{"compound": "Ag4Se", "space_group": "No. 29", "method": "ML-DFT-r2SCAN", "universal anisotropy": 0.41}
{"compound": "Bi2YbZn2", "space_group": "No. 164", "method": "ML-r²SCAN+rVV10", "universal anisotropy": 1.55}
{"compound": "MgSe2Cl5", "space_group": "P-1", "method": "ML-r²SCAN+U+rVV10", "universal anisotropy": 2.16}
{"compound": "Cl10CoEr6", "space_group": "No. 2", "method": "ML-r²SCAN+rVV10", "universal anisotropy": 0.70}
{"compound": "B2LaOs", "space_group": "No. 62", "method": "ML-DFT-r2SCAN", "universal anisotropy": 0.253}
{"compound": "Ho4Se7S", "space_group": "P1", "method": "ML-DFT-r2SCAN", "universal anisotropy": 0.233}
{"compound": "Rh3Zr", "space_group": "No. 221", "method": "ML-DFT-r2SCAN", "universal anisotropy": 0.46}
{"compound": "Ba3Ga6Pt16Sr3Zn7", "space_group": "No. 64", "method": "ML-DFT-r2SCAN", "universal anisotropy": 0.215}